Calculated results with some random noise added

According to approximate DFT-HSE06, Si on the N site adjacent to P on the Si site (SiN–PSi) in β-silicon nitride (No. 176) (remark: P_Si–Si_N(-1) can rearrange into a lower defect; P_Si–Si_N(-2) can rearrange into a lower defect; P_Si–Si_N can rearrange into a lower defect) has a (-/2-) CTL above the VBM of 4.87 eV. At the approximate DFT-HSE06 level, N on the O site adjacent to Al on the Mg site (NO–AlMg) in MgO (magnesia) (remark: Al_Mg–N_O(+4) may not be converged) shows a (4+/2+) CTL above the VBM of -0.15 eV. According to approximate DFT-HSE06, Si on the Y site adjacent to Si on the Y site (SiY–SiY) in cubic yttria (remark: the host may rearrange around Si_Y–Si_Y(0)) has a (2+/0) CTL above the VBM of 4.26 eV. At the approximate DFT-HSE06 level, Zr on the La site adjacent to Sr on the La site (ZrLa–SrLa) in hexagonal lanthana (No. 164) (remark: the host may rearrange around Sr_La–Zr_La(+1)) shows a (+/0) CTL above the VBM of 0.94 eV. According to approximate DFT-HSE06, Ta on the Hf site adjacent to N on the O site (TaHf–NO) in o-hafnia (No. 29) has a (2+/+) CTL above the VBM of 1.59 eV. At the approximate DFT-HSE06 level, Ge on Si's site next to S on O's site in alpha-quartz SiO2 (P3221) shows a (0/-) CTL above the VBM of 7.01 eV. According to approximate DFT-HSE06, the H interstitial adjacent to As on the Si site (H<sub>i</sub>–As<sub>Si</sub>) in 4H-silicon carbide (No. 186) has a (2+/0) CTL above the VBM of 1.15 eV. According to approximate DFT-HSE06, C on the P site adjacent to Be on the In site (CP–BeIn) in InP (indium(III) phosphide) has a (-/2-) CTL above the VBM of 0.25 eV. At the approximate DFT-HSE06 level, Al on Ga's site next to Mn on Ga's site in wurtzite GaN (P63mc) shows a (2+/+) CTL above the VBM of 0.46 eV. According to approximate DFT-HSE06, W on the Hf site adjacent to C on the O site (WHf–CO) in ordered Hf<sub>0.5</sub>Zr<sub>0.5</sub>O<sub>2</sub> (No. 7) (alloy with ordered site occupancy) (remark: some electrons of C_O–W_Hf(-4) may be the host's own) has a (2-/4-) CTL above the VBM of 5.96 eV. According to approximate DFT-HSE06, Ca on Al's site next to a vacancy of N in wurtzite AlN (P63mc) (remark: at or just beyond a band edge in HSE06) has a (2-/3-) CTL above the VBM of 5.68 eV. At the approximate DFT-HSE06 level, C on S's site next to W on Mo's site in 2H-MoS2 (P63/mmc) shows a (0/-) CTL above the VBM of 1.41 eV. At the approximate DFT-HSE06 level, a vacancy on the O sublattice adjacent to N on the O site (VO–NO) in hafnon (hafnium orthosilicate) shows a (+/-) CTL above the VBM of 3.7 eV. According to approximate DFT-HSE06, Ca on the Zr site adjacent to Al on the Zr site (CaZr–AlZr) in m-zirconium dioxide (remark: the host may rearrange around Al_Zr–Ca_Zr(+1); a lower state of Al_Zr–Ca_Zr(+1) may be missing; the host may rearrange around Al_Zr–Ca_Zr(0)) has a (+/0) CTL above the VBM of 1.21 eV. According to approximate DFT-HSE06, substitutional Pt adjacent to substitutional Al (PtSi–AlSi) in Si (silicon) has a (0/-) CTL above the VBM of 0.92 eV. At the approximate DFT-HSE06 level, Hf on the Al site adjacent to Cl on the O site (HfAl–ClO) in α-aluminum oxide (No. 167) (remark: the host may rearrange around Cl_O–Hf_Al(-2); the host may rearrange around Cl_O–Hf_Al(-3); some electrons of Cl_O–Hf_Al(-3) may be the host's own; a lower state of Cl_O–Hf_Al(-3) may be missing) shows a (2-/3-) CTL above the VBM of 7.88 eV. According to approximate DFT-HSE06, O on the P site adjacent to O on the P site (OP–OP) in GaP (gallium(III) phosphide) (remark: the host may rearrange around O_P–O_P(0)) has a (2+/0) CTL above the VBM of -0.05 eV.